# Properties predicted by machine learning for known or invented materials

Within an ML model of a dielectric-dependent hybrid+SOC, a BaGe0.75Hf0.25O3/YLu0.75Ga0.25O3 heterostructure on a (001) KTa0.75Nb0.25O3 substrate (remark: this method failed a lab check) is found to have a hole barrier from the first layer into the second of -0.51 eV.